Learned estimates of DFT results for materials that may not exist

formula & space group & case & functional & remark & result \\
\hline
Ag$_{31}$CaLa$_{2}$ & Fm$\bar{3}$m, no. 225 & - & ML-r²SCAN & - & predicted band gap 0.00 eV \\
Ac$_{4}$CoGa$_{3}$Ge$_{4}$Y & P$\bar{4}$, no. 81 & - & ML-r²SCAN & - & shear modulus 38.2 GPa \\
Sb$_{2}$Te & R$\bar{3}$m, no. 166 & - & ML-r2SCAN+rVV10 & - & formation energy -0.03 eV per atom \\
Ca$_{2}$Cd$_{3}$MgSe$_{6}$ & P$\bar{3}$m1, no. 164 & - & ML-r²SCAN & without LO-TO splitting & highest zone-center phonon frequency 260 cm⁻¹ \\
Hf$_{4}$PbPt$_{5}$Sb$_{4}$ & I$\bar{4}$2m, no. 121 & - & ML-r²SCAN & - & mean electron effective mass 0.53 electron masses \\
ZrO$_{2}$ with a Be$_{3}$Ru metal gate & - & - & ML-r²SCAN & a learned potential made the glass & unrelaxed work of separation 3.55 J/m² \\
amorphous SiO$_{2}$/HfO$_{2}$ stack with an oxide layer whose cations are 75% lanthanum and 25% tantalum & - & - & ML-r²SCAN & a learned potential made the glass; this method failed a lab check; the HfO2 is largely crystalline & threshold shift -0.501 V \\
P$_{2}$Sn & Pbam, no. 55 & - & ML-r²SCAN & - & formation energy -0.01 eV per atom \\
Zn$_{0.1875}$Cd$_{0.4375}$Mg$_{0.375}$S/Ge heterojunction, (110) orientation, at the in-plane lattice constant of ZnSe & - & - & ML-HSE06+SOC & this method failed a lab check & hole barrier from the first layer into the second -2.34 eV \\
amorphous Ta86Mo14 oxide & - & - & ML-r2SCAN+rVV10 & a learned potential made the glass & Young's modulus 85 GPa \\
monolayer PtS$_{2}$/CuZn(110) & - & - & ML-r2SCAN+rVV10 with HSE06 band edges & this method failed a lab check & electron barrier 1.01 eV \\
Rh & - & isolated Cr solute atom & ML-r²SCAN & - & heat of solution from its element -0.57 eV \\
La$_{0.5}$Y$_{0.5}$GaO$_{3}$/Y$_{0.5}$Bi$_{0.5}$ScO$_{3}$ heterojunction, (001) orientation, at the in-plane lattice constant of PbTiO$_{3}$ & - & - & an ML model of a dielectric-dependent hybrid+SOC & this method failed a lab check & electron barrier from the first layer into the second -0.60 eV \\
monolayer WSe$_{2}$/1T-TaS$_{2}$ & - & - & ML-r2SCAN+rVV10 & - & unrelaxed work of separation 0.33 J/m² \\
Cs3AgCdSe2Cl2 & I-4m2 & (001) surface & ML-r2SCAN+rVV10 & - & surface energy 0.27 J/m² \\
CaO(100) grown on tetragonal ZrO$_{2}$(001) & - & - & ML-r2SCAN+rVV10 & this method failed a lab check & work of separation 0.93 J/m² \\
amorphous Ti56P44 at 2.346 g/cm³ & - & - & ML-r2SCAN+rVV10 & a learned potential made the glass & Young's modulus 155 GPa \\
Hf$_{0.9}$Sc$_{0.1}$O$_{1.67}$N$_{0.19}$–GaAs interface & - & - & ML-r2SCAN with hybrid band edges & a learned potential made the glass; this method failed a lab check & electron barrier 1.84 eV \\
beta-AsLi$_{3}$O$_{4}$ & - & oxygen vacancy & ML-r2SCAN with HSE06 band edges & further charges may be stable & transition level above valence band (+1/0) 1.97 eV \\
MgNi7O8 & P3m1 & F on O's site & ML-HSE & further charges may be stable & transition level above valence band (+1/0) 3.58 eV \\
corundum-structured Al$_{2}$O$_{3}$(11$\bar{2}$0)/AgMg(110) interface & - & - & ML-r2SCAN+rVV10 & this method failed a lab check & work of separation 1.29 J/m² \\
I-doped Au at 400 K & - & - & ML-r²SCAN & - & free energy of segregation to grain boundaries -0.77 eV \\
CaO$_{4}$SiSr(010) & P2$_{1}$/m, no. 11 & from the bulk band edges & ML-r²SCAN & - & ionization potential 6.84 eV \\
Al$_{4}$B$_{2}$O$_{13}$SiSr$_{2}$ & P$\bar{1}$, no. 2 & - & ML-r²SCAN & without LO-TO splitting & highest zone-center phonon frequency 1188 cm⁻¹ \\
MgZn2-type BaMg$_{2}$(11$\bar{2}$1) & - & - & ML-r2SCAN+rVV10 & - & work function 2.70 eV \\
ZrSn2O6 & P-31m & interstitial Zn & an ML model of the study of a defect (r2SCAN, against HSE06's band edges, with one trapped carrier's self-interaction removed) & further charges may be stable & defect's formation energy in mid-gap, under the growth that favours it -0.42 eV \\
As$_{2}$HgSr$_{2}$ & Cmc2$_{1}$, no. 36 & - & ML-HSE & - & predicted band gap 0.67 eV \\
corundum-structured Ga$_{2}$O$_{3}$(0001)/NiAl(110) interface & - & - & ML-r2SCAN+rVV10 & this method failed a lab check & work of separation 1.47 J/m² \\
Y-doped Au at 800 K & - & - & ML-r²SCAN & - & free energy of segregation to grain boundaries -0.39 eV \\
BePtZr(102) & Pnma, no. 62 & - & ML-RPBE & - & adsorption energy of H by RPBE -0.72 eV \\
InAsSb (Sb fraction 0.0625)/InAlAs (In fraction 0.4375) heterojunction, (001) orientation, at the in-plane lattice constant of In$_{0.6875}$Ga$_{0.3125}$As & - & - & ML-HSE06+SOC & this method failed a lab check & hole barrier from the first layer into the second 0.42 eV \\
P4/mmm TiAl(101) on I4/mmm Ca4Sb2O(001) & - & - & ML-r2SCAN+rVV10 with HSE06 band edges & this method failed a lab check & electron barrier 0.24 eV \\